Surrogate-model predictions for possibly hypothetical materials (not simulated directly)

With ML-r2SCAN with HSE06 band edges, we obtain for a GdSi contact to 6H-SiC(000-1) (remark: this method failed a lab check; 4f levels left out) an electron injection barrier of 2.09 eV.

Calculations on MnSiIrPd4 [P213] with ML-PBEsol + SOC yield an electrical resistivity at 300 K of 45.9 micro-ohm cm.

With ML-DFT (r2SCAN), we obtain for (B,Sc)O_x-inserted amorphous SiO2/HfO2 at a cation dose of 3.6×10¹⁴ cm⁻² (50% B, 50% Sc) (remark: a learned potential made the glass; this method failed a lab check; the HfO2 is largely crystalline) a ΔV_T of -0.173 V.

Calculations on the cubic Mg2Ge(111)/tetragonal BaS3(100) heterointerface, lattice match 2 with ML-r2SCAN+rVV10 with HSE06 band edges yield a valence band offset of Mg2Ge with respect to BaS3 of 1.76 eV.

With ML-r2SCAN+rVV10 with HSE06 band edges, we obtain for the γ-Sr2GeSe4(100)/cubic MgS(100) heterointerface a valence band offset of Sr2GeSe4 with respect to MgS of 0.16 eV.

Calculations on monoclinic LiBa4MnSTeO12 [#8] with ML-r2SCAN+U yield a predicted E_gap of 1.47 eV.

Calculations on the Na–Mn antisite pair in cubic Na6MnO8 [#225] (charge: 0) with ML-DFT (r2SCAN) yield an energy required to interchange two atoms on nearby lattice sites of 2.96 eV.

With ML-r2SCAN+rVV10, we obtain for tetragonal KPrTe4 [#125] a bulk modulus B of 30.4 GPa.

With ML-r2SCANh, we obtain for monoclinic Hf15Sn8SiO48 [#5] a formation energy per atom of -3.10 eV atom⁻¹.

With ML-HSE06 + SOC, we obtain for the interface of AlGaN (Al fraction 0.1875) with MgZnO (Mg fraction 0.0625) on a (0001) GaN substrate (remark: this method failed a lab check) a conduction band offset of Mg0.0625Zn0.9375O with respect to Al0.1875Ga0.8125N of -0.52 eV.

Calculations on monoclinic GdAsSeS3 [#11] with ML-r2SCAN+rVV10 yield a predicted E_gap of 0.87 eV.

With ML-DFT (r2SCAN), we obtain for V3B2 on InGaAs2(110) a specific interfacial energy of 1.52 J m-2.

Calculations on the (001) face of orthorhombic MoP (molybdenum phosphide) [#63] with ML-RPBE yield an adsorption energy of atomic hydrogen at the GGA-RPBE level of -0.50 eV.

With ML-r2SCAN+rVV10 with HSE06 band edges, we obtain for the orthorhombic LaGaO3(100)/tetragonal BaO2(001) heterointerface a valence band offset of LaGaO3 with respect to BaO2 of -1.11 eV.

With ML-r2SCAN+rVV10, we obtain for orthorhombic AuSn4(010) on a tetragonal AlGaAs2(001) [zincblende (100)] substrate (remark: this method failed a lab check) a work of separation of 0.85 J m-2.

Calculations on the (11-20) surface of YBe3As3 [R-3] with an ML model of the study of adsorption in HSE06 (starting from r2SCAN+rVV10's structures) yield a HSE06-calculated hydrogen adsorption energy ΔE_H of 0.48 eV.